Predictions of a model fitted to DFT for materials that may not exist (not simulated directly)

Ta3O8 (space group Pmma), (011) surface / ML-r²SCAN / surface energy: 0.68 J/m2
WMo2N3 (space group P63/mcm) / ML-r²SCAN / estimated E_g: 0.00 eV